Estimates for ideal, clean interfaces

When TaN(10-10) (P-62m) on a cubic MgPd(111) substrate is calculated with ML-predicted r2SCAN+rVV10, the work of interfacial separation is 3.32 J/m^2.